| Crystal | Symmetry | Theory | Result |
|---|---|---|---|
| P4/mmm NbIr (110)/P2_1/c Ba2TiO4 (10-1) | - | ML-r²SCAN+rVV10 | interface dipole (ID) 2.4 eV |
| Cs2RbCoICl5 | P3 | ML-r²SCAN+rVV10 | max. atomic moment 2.6 Bohr magnetons |